# ML estimates (not calculations)

Ca₃Ni(OH)₆I₂ (R-3m) by ML-r²SCAN+U => largest spin moment within a sphere 1.74 μB
CoRhZnAl intermetallic (F-43m) by ML-DFT (r2SCAN) => largest spin moment within a sphere 1.12 μB